LaCuC (C2/m); ML-DFT-r2SCAN; estimated band gap E_g 0.00 eV
orthorhombic Ni6CuCa3As2P2 (Fddd, #70); ML-DFT-r2SCAN; estimated band gap E_g 0.00 eV
La9Al6Fe2Ge6S7 (P21/c); ML-DFT-r2SCAN; estimated band gap E_g 0.00 eV
cotunnite-type magnesium dihydride; ML-DFT-r2SCAN; estimated band gap E_g 4.00 eV
orthorhombic AgBa8P5 (P222_1, #17); ML-DFT-r2SCAN; estimated band gap E_g 1.02 eV
NaI (P63mc); ML-optB86b-vdW; estimated band gap E_g 3.65 eV
tetragonal Al6Mn6NbSi8 (I4/mmm, #139); ML-DFT-r2SCAN; estimated band gap E_g 0.00 eV
tetragonal NiCu4Ga2In2Ba4O15 (I4/mmm, #139); ML-DFT-r2SCAN; estimated band gap E_g 0.21 eV